Output of a DFT surrogate for possibly hypothetical materials (not first-principles results)

Calculations on Cs2Sm2Cd2CoSbS9 [Cmcm, No. 63] with ML-r²SCAN+rVV10 yield a mean lattice thermal conductivity with one isotope of each element at 300 K by the Boltzmann equation in r2SCAN of 0.92 W/(m K).
With ML-DFT-r2SCAN, we obtain for Al<sub>2</sub>CoFeSi<sub>3</sub>V [Pmm2, no. 25] an estimated band gap of 0.00 eV.
With ML-DFT-r2SCAN, we obtain for PdPt2Ag [R-3m] a bulk modulus of 203 GPa.
With ML-DD-RSH-CAM, we obtain for N on the Zn site in BH<sub>4</sub>NO<sub>8</sub>P<sub>2</sub>Zn [P-1, no. 2] (remark: further charges may be stable) a transition level above valence band (0/-1) of 5.14 eV.
With ML-DFT-r2SCAN, we obtain for In<sub>3</sub>Pd<sub>2</sub>Rh<sub>2</sub> [C2/m, no. 12] an energy of formation of -0.47 eV/atom.
Calculations on O<sub>6</sub>SnSr<sub>2</sub>Y [P2<sub>1</sub>/c, no. 14] with ML-DFT-PBEsol yield a shear modulus of 53 GPa.
Calculations on the AlAs<sub>1−x</sub>Sb<sub>x</sub> (x = 0.75)–Al<sub>0.3125</sub>Ga<sub>0.6875</sub>As<sub>0.6875</sub>Sb<sub>0.3125</sub> heterointerface (substrate: GaSb(001)) with ML-HSE06 + SOC (remark: this method failed a lab check) yield a hole barrier from the first layer into the second of -0.25 eV.
Calculations on Ba<sub>2</sub>IrO<sub>6</sub>Ta [Fm-3m, no. 225] with ML-DFT-r2SCAN yield a hole mass of 1.90 m_e.
With ML-DFT-r2SCAN, we obtain for rubidium aluminate (RbAlO<sub>2</sub>) [Fd-3m, no. 227] an energy of formation of -2.79 eV/atom.
Calculations on Sr2InGaTe5 [Cmc21] with ML-r²SCAN+rVV10 yield a hole mass of 0.83 m_e.
With ML-PBEsol+U, we obtain for InAl2As3 [I-42d] an electronic permittivity of 9.7.
Calculations on the TiS<sub>2</sub>–single-layer SnS<sub>2</sub> interface with ML-r²SCAN+rVV10 with HSE06 band edges (remark: this method failed a lab check) yield an electron barrier of 0.89 eV.
With ML-r²SCAN+rVV10 with HSE06 band edges, we obtain for a ZrAl<sub>3</sub> (001) [I4/mmm]/AlGa<sub>3</sub>N<sub>4</sub> (010) [Cm] [wurtzite (11-20)] stack (remark: this method failed a lab check) an electron barrier of 1.21 eV.
With ML-r²SCAN+rVV10, we obtain for Ba<sub>2</sub>CdSe<sub>8</sub>Si<sub>2</sub>Tl<sub>2</sub>(2-10) [P-1, no. 2] an ionization energy of 5.14 eV.
With ML-HSE06 + SOC, we obtain for the GaAs–In<sub>0.1875</sub>Al<sub>0.8125</sub>As<sub>0.625</sub>Sb<sub>0.375</sub> heterointerface (substrate: GaAs(001)) (remark: this method failed a lab check) an electron barrier from the first layer into the second of 0.07 eV.
With ML-DFT-r2SCAN, we obtain for the potassium titanium fluoride KTiF5 [Imma] an electronic permittivity by r2SCAN of 2.21.
Calculations on Ac<sub>2</sub>O<sub>7</sub>Zr<sub>2</sub> [Fd-3m, no. 227] with an ML model of an optimally tuned hybrid with spin-orbit coupling yield an estimated band gap of 6.17 eV.
With ML-DFT-r2SCAN, we obtain for Zr2Mn17 [R-3m] a plasma frequency of 1.25 eV.
With ML-DFT-HSE06, we obtain for CoGa<sub>2</sub>O<sub>7</sub>Sb [Fd-3m, no. 227] an estimated band gap of 3.53 eV.
With ML-r²SCAN+rVV10, we obtain for AlFeGaSe<sub>6</sub>Si [P-1, no. 2] an estimated band gap of 0.68 eV.
Calculations on Ag<sub>2</sub>Au<sub>3</sub>Mg<sub>4</sub> [C2/m, no. 12] with ML-DFT-r2SCAN yield an energy of formation of -0.40 eV/atom.
Calculations on F<sub>4</sub>MgNi(120) [I4<sub>1</sub>, no. 80] (from the bulk band edges) with ML-r²SCAN+U+rVV10 yield an ionization energy of 8.74 eV.
With ML-DFT-r2SCAN, we obtain for Sc4Zn9Cr9Ga2 [Cmcm] an energy of formation of -0.15 eV/atom.
With ML-r²SCAN with HSE06 band edges, we obtain for a film of RhAs on Si (111), with segregated Mo (remark: this method failed a lab check) an electron barrier of 0.56 eV.
With ML-DFT-r2SCAN, we obtain for Fe<sub>3</sub>O<sub>8</sub>Sr<sub>2</sub>(100) [P-1, no. 2] an adsorption energy of H2O by r2SCAN of -0.91 eV.
Calculations on AlGeRhRu [P-3m1, no. 164] with ML-DFT-r2SCAN yield a shear modulus of 84 GPa.
Calculations on BiCa<sub>2</sub>MgSb [Cmc2<sub>1</sub>, no. 36] with ML-r²SCAN+rVV10 yield a mean electron mass of 0.35 m_e.
Calculations on the Bi (0001)–single-layer Bi<sub>2</sub>Te<sub>3</sub> interface with ML-r²SCAN+rVV10 with HSE06 band edges (remark: this method failed a lab check) yield an electron barrier of -0.73 eV.
Calculations on the (001) surface of Tb(SH)S [P21/m] with ML-DFT-r2SCAN (remark: 4f levels left out) yield an ionization energy of 5.73 eV.
Calculations on N<sub>3</sub>Sr<sub>2</sub>Zr [P-1, no. 2] with ML-DFT-r2SCAN yield an electronic permittivity of 5.75.
With ML-r²SCAN with HSE06 band edges, we obtain for the S vacancy in gallium(III) sulfide (Ga<sub>2</sub>S<sub>3</sub>) [I4<sub>1</sub>/amd, no. 141] (at the allowed chemical potentials that minimize its formation energy) (remark: further charges may be stable) a formation energy with Fermi level in mid gap of 0.42 eV.
Calculations on Al<sub>2</sub>CaFe<sub>2</sub>O<sub>8</sub>Sc [P2<sub>1</sub>/c, no. 14] with ML-DFT-HSE06 yield an estimated band gap of 1.50 eV.